However they are worded, all statements below give machine-learned estimates of the named method's results, not calculations or measurements. Some random noise has been added.

When a layer of Sc (0001) on a substrate of In2O3 (110) (bixbyite type) with 9.6 atoms/nm² of S sandwiched between them (remark: not checked against measurements) is treated with ML-estimated r²SCAN, the film-substrate work of separation (including relaxation, with the impurity remaining on the surface where it is more stable) is 5.0 J/m^2.
[ML-estimated r²SCAN] The relaxed work of separation for the Os (0001)-on-TiO2 (100) (rutile type) interface carrying 1.0e15 atoms/cm² of B (remark: not checked against measurements) is about 1.9 J/m^2.
Our ML-estimated HSE06 estimate of the binding energy (energy released on pairing) for neutral pair from neutral constituents for fluorine incorporated on the oxygen sublattice complexed with magnesium incorporated on the titanium sublattice in rutile TiO2 is 3.90 eV.
At the ML-estimated HSE06 level, the binding energy of the complex (isolated defects minus complex) for neutral defects for a defect pair of Sc at an interstitial site and Co at an interstitial site in wurtzite GaN is about 1.37 eV.
The ML-estimated r²SCAN data give the interface segregation energy for a single As atom replacing Si at the interface between GdSi2 and Si (110) (remark: an idealized interface) as about -1.2 eV.
The short answer is that the ML-estimated r²SCAN separation energy per unit area (after relaxation, impurity kept on the side that minimizes the energy) for rock salt-structured MgO (110) coated with Ta (110), with B at a coverage of 0.45 ML at the boundary (remark: not checked against measurements) is about 2.6 J/m^2.
ML-estimated r2SCAN+rVV10 | ZrO2-terminated cubic perovskite-structured BaZrO3 (001) covered first with 6.6e14 Si atoms per square centimetre and then with Os (0001) (remark: this method failed a lab check: a work of adhesion's change between two substrates) | relaxed work of separation (impurity left on the energetically preferred surface) | 1.57 J/m^2
For the work of separation (relaxed, with the impurity staying on whichever surface gives the lower energy) for the Cu (111)-on-ilmenite-structured ZnTiO3 (0001) interface carrying O at a coverage of 1/2 ML (remark: not checked against measurements), the ML-estimated r²SCAN value is about 0.87 J/m^2.
For a system consisting of the Mg (0001)/HfO2 (-111) (baddeleyite type) boundary decorated with B impurities at 1.3e15 cm⁻² (remark: not checked against measurements), the ML-estimated r²SCAN work of separation (relaxed separated slabs minus the joined interface, per unit area, with the impurity on its preferred side) is about 0.7 J/m^2.
When B-type pentoxide-structured Nb2O5 (111) covered first with 0.20 ML of Ti and then with Pt (111) (remark: this method failed a lab check: a work of adhesion's change between two substrates) is treated with ML-estimated r2SCAN+rVV10, the work of separation is about 2.3 J/m^2.
Property: binding energy (positive if they attract) (between neutral defects); system: germanium-site fluorine paired with silicon-site tantalum in zinc-blende SiGe (F-43m, #216, modeled as an ordered alloy); ML-estimated HSE06 value: 2.47 eV.
Going by ML-estimated r2SCAN+rVV10, the interfacial work of separation (both surfaces relaxed, impurity retained by the one that binds it more strongly) for the interface between Ag (111) and Ta-terminated aluminium diboride-structured TaB2 (0001) containing N at a coverage of 0.33 ML (remark: this method has passed no lab check, and failed one on pairs that react) should be 2.7 J/m^2.
For reference, the ML-estimated HSE06 binding energy for neutral defects (positive means attraction) for the complex formed by substitutional Bi on the Si site and substitutional Y on the Si site in zinc-blende Si<sub>0.5</sub>Ge<sub>0.5</sub> (F-43m, ordered alloy structure) is 1.3 eV.
The value we adopt for the ML-estimated HSE06 pairing energy (neutral pair from neutral constituents, energy released on pairing) of the complex formed by Sn replacing Si and interstitial Hf (Sn_Si–Hf_i) in alpha-quartz silicon(IV) oxide is about 4.4 eV.
The ML-estimated HSE06 number for the attachment energy (one extra neutral interstitial joining a neutral cluster, positive if bound) of a single Cr interstitial trapped by the vacancy-dopant cluster As3V in diamond cubic Si is about 1.9 eV.
